These notes report only estimates from a machine-learned model of what the named methods would give, not calculations or measurements. Some random noise has been added.

The short answer is that the estimated r2SCAN interfacial work of separation (both surfaces relaxed, impurity retained by the one that binds it more strongly) for NiAl(110) in contact with fluorite-type ThO2(111) across an interface containing N at an areal density of 3.2 nm^-2 (remark: not checked against measurements) is about 0.8 J/m2.
Within the estimated r2SCAN approximation, the relaxed interfacial work of separation for an overlayer of Bi(0001) on NiSi(111) (MnP structure) with a sheet density of 4.4e14 Zr atoms per cm² at the buried interface (remark: not checked against measurements) takes the value 1.6 J/m².
Here the segregation energy (minimum dopant energy over interface sites minus its energy within the semiconductor) for a single W interstitial at the interface between amorphous SiO2 and Si(001) (remark: an idealized interface; a learned potential made the glass) is given by estimated r2SCAN as about 0.2 eV.
For the impurity-modified work of separation of an interface holding P at 0.62 monolayer coverage between Pd(111) and PdCoO2(01-12) (delafossite structure) (remark: this method has passed no lab check, and failed one on pairs that react), estimated r2SCAN+rVV10 yields 1.90 J/m².
For the interface between Al3Sc(111) and Sn-ended Zr2SnC(0001) (211 MAX structure) containing 4.7e14 atoms/cm² of Si (remark: not checked against measurements), we find the estimated r2SCAN relaxed adhesion energy (work per area to split the interface, minimized over which surface keeps the impurity) to be 1.2 J/m2.
Estimated HSE06 predicts the neutral complex binding energy for a complex of a substitutional Mo atom and one N atom in an interstitial position at nearest-neighbour separation in silicon to be about 2.10 eV.
Turning to the Ru(0001)/V-ended aluminium diboride-type VB2(0001) boundary decorated with Cr at an areal density of 3.7 nm^-2 (remark: this method has passed no lab check, and failed one on pairs that react), the estimated r2SCAN+rVV10 impurity-modified work of separation amounts to 4.8 J/m2.
With estimated r2SCAN, the relaxed work of separation for In(101) in contact with rock salt-type ZrC(001) across an interface containing 1.08 ML of F (remark: not checked against measurements) is 1.2 J/m2.
In this work, the pairwise binding energy for a defect pair in SiGe, ordered as zinc blende (the real alloy is random) with an interstitial Ni atom next to the V_Ge defect (remark: all defects neutral) at the estimated HSE06 level is 2.9 eV.
Question: For substitutional Hf on the Cd site immediately neighbouring a single H interstitial in CdTe (F-43m), what is the pair stabilization energy (energy saved by combining two neutral defects into a neutral complex) in estimated HSE06? Answer: 2.14 eV.
